Estimates, from a fitted model

For each compound: ML-estimated band gap energy [electronvolts]; ML-estimated Debye temperature [K]
Cs₂SiH₆ is 3.8, 180
K₂PdI₆ is 1.1, 110
S₂Te is 1.8, 177
SrMn₂GaP₃ is 0.75, 335
Na2Zn3Se4 [P2/c] is 2.8, 229
Sb₂SeI₂O₁₁ is 3.6, 260
Sc5ISe7 [Ibca] is 1.5, 267
PbS₀.₃Se₀.₇ is 0.25, 168